Estimates for ideal, clean interfaces

Q: What does estimated r2SCAN+rVV10 give for P-4m2 HgCdTe2(100) [zincblende (110)] on Fd-3m ZnGa2O4(110)?
A: The W_sep is 0.61 J/m2.

Q: What does estimated r2SCAN+rVV10 give for NiSi (111) on top of NbAs (001)?
A: The W_sep is 4.3 J/m2.

Task: estimate the estimated r2SCAN+rVV10 result for TiC (100) on top of Ir₃Ge₇ (100).
Answer: W_sep 2 J/m2

Q: What does estimated r2SCAN+rVV10 give for a film of Ir (111) on CuAl2-structured Mo₂B (101) (remark: this method has passed no lab check, and failed one on pairs that react)?
A: The W_sep is 5.18 J/m2.

Task: estimate the estimated r2SCAN+rVV10 result for Au (100) on top of Pd₃S (001).
Answer: W_sep 2.33 J/m2

Task: estimate the estimated r2SCAN+rVV10 result for Im-3m Nb(110) on I-42d AgGaSe2(101) (remark: this method failed a lab check: work of separation).
Answer: W_sep 2.52 J/m2

Q: What does estimated r2SCAN+rVV10 give for Ta₂Te₃ (20-1) on top of CaCN₂ (01-12) (remark: this method failed a lab check: work of separation)?
A: The W_sep is 0.31 J/m2.

Task: estimate the estimated r2SCAN+rVV10 result for Pd (110) on top of SrSnO₃ (001) (remark: this method failed a lab check: work of separation).
Answer: W_sep 1.8 J/m2

Task: estimate the estimated r2SCAN+rVV10 result for Cmcm FeAl6(001) on Immm CsS(011) (remark: this method failed a lab check: work of separation).
Answer: W_sep 0.92 J/m2

Task: estimate the estimated r2SCAN+rVV10 result for Fm-3m Al(110) on R-3m RbTmS2(10-14) (remark: this method failed a lab check: work of separation).
Answer: W_sep 0.79 J/m2

Q: What does estimated r2SCAN+rVV10 give for BaSnO₃ (100) on top of MgTa₂O₆ (100)?
A: The W_sep is 1.47 J/m2.

Task: estimate the estimated r2SCAN+rVV10 result for LiPb (11-20) on top of Hf₃AlN (021).
Answer: W_sep 1.87 J/m2

Task: estimate the estimated r2SCAN+rVV10 result for Fm-3m TiC(100) on P6/mmm ScB2(0001).
Answer: W_sep 4.17 J/m2

Q: What does estimated r2SCAN+rVV10 give for Zr (0001) on top of TiRu (111)?
A: The W_sep is 4.68 J/m2.

Task: estimate the estimated r2SCAN+rVV10 result for Ru (10-10) on top of triclinic HfZrO₄ (001) [baddeleyite (001)] (remark: this method failed a lab check: work of separation).
Answer: W_sep 1.88 J/m2

Q: What does estimated r2SCAN+rVV10 give for Pt(111) on Ta-ended TaN(10−12) (tungsten carbide structure) (remark: this method has passed no lab check, and failed one on pairs that react)?
A: The W_sep is 5.62 J/m2.

Q: What does estimated r2SCAN+rVV10 give for β-Co (111) on top of Pd₇Se₄ (010)?
A: The W_sep is 2.69 J/m2.

Task: estimate the estimated r2SCAN+rVV10 result for Pnma PtSi(100) on P21/m TaSe3(10-1).
Answer: W_sep 0.82 J/m2

Task: estimate the estimated r2SCAN+rVV10 result for Ta₅N₆ (0001) on top of LiGa (100).
Answer: W_sep 2.46 J/m2

Q: What does estimated r2SCAN+rVV10 give for rock-salt NbN (100) on top of TiSi (001)?
A: The W_sep is 2.36 J/m2.

Q: What does estimated r2SCAN+rVV10 give for Zr₂Ni (211) on top of PtSi (101)?
A: The W_sep is 4.01 J/m2.

Task: estimate the estimated r2SCAN+rVV10 result for W₂C (101) on top of K₂SnCl₆ (111) (remark: this method failed a lab check: work of separation).
Answer: W_sep 1.75 J/m2

Q: What does estimated r2SCAN+rVV10 give for Cr(110) on Mo-ended MoB2(0001) (rhombohedral MoB2 structure) (remark: this method has passed no lab check, and failed one on pairs that react)?
A: The W_sep is 4.71 J/m2.

Q: What does estimated r2SCAN+rVV10 give for PbTe (100) on top of CaO₂ (001)?
A: The W_sep is 0.41 J/m2.